ML-r²SCAN+rVV10 predicts that Ta and Se on each other's sites in UTaWSeO<sub>11</sub> in R-3m (charge: 0) has an energy to exchange two nearby atoms of 0.1 eV.

ML-r²SCAN+rVV10 gives the Ga<sub>2</sub>AsS<sub>4</sub> (100) surface in P4/nnc an ionization energy of 6.5 eV.

ML-DFT (r2SCAN) predicts that a neutral Li vacancy in LiZr<sub>12</sub>Ga<sub>3</sub> in P4/mmm (Li-rich) has a defect formation energy of 1.5 eV.

an ML model of a learned potential gives amorphous Si65Ta35 oxide a density of 3.9 g/cm³.

ML-r²SCAN+rVV10 predicts that La2SnSe4 in C2/m (remark: without LO-TO splitting) has a top optical phonon of 181 cm-1.

ML-r²SCAN+rVV10 predicts that amorphous 83MgO–12ZnO–5GeO<sub>2</sub> (mol%) (remark: a learned potential made the glass) has a Young's modulus of 119 GPa.

ML-r²SCAN+rVV10 predicts that the GdBeSbO (001) surface in P4/nmm has an ionization energy of 4.3 eV.

ML-DFT (r2SCAN) gives Y<sub>6</sub>Pa<sub>6</sub>Si<sub>5</sub> in Pm a shear modulus of 45 GPa.

ML-r²SCAN+rVV10 gives K<sub>2</sub>Sn<sub>4</sub>RuS<sub>4</sub>O<sub>3</sub> in P1 a bulk modulus of 29 GPa.

ML-r²SCAN+rVV10 predicts that amorphous W<sub>6</sub>Te<sub>63</sub>Si<sub>31</sub> (remark: a learned potential made the glass) has a formation energy of 0.0 eV/atom.

ML-r²SCAN+rVV10 with HSE06 band edges gives P212121 As2O5(101) on Fm-3m GeTe(100) a valence offset (film less substrate) of -3.6 eV.

ML-r²SCAN+U predicts that Zn<sub>3</sub>B<sub>8</sub>GaO<sub>16</sub> in P1 has a mean electron mass of 4 m_e.

ML-hybrid DFT (HSE06) predicts that ZnAuO<sub>2</sub> in R-3m has a predicted band gap of 0.0 eV.

ML-hybrid DFT (HSE06) gives a Mg atom occupying a Cu lattice site in copper aluminum oxide (CuAlO<sub>2</sub>) in P6<sub>3</sub>/mmc (remark: further charges may be stable) a transition level above valence band (+1/0) of 2.6 eV.

ML-DFT (r2SCAN) predicts that the (110) surface of KLaO2 in C2/c (from the bulk band edges) has an ionization energy of 3.4 eV.

an ML model of the study of adsorption in HSE06 (starting from r²SCAN's structures) gives the AuSn<sub>3</sub> (100) surface in Cmce an adsorption energy of H by HSE06 of 0.4 eV.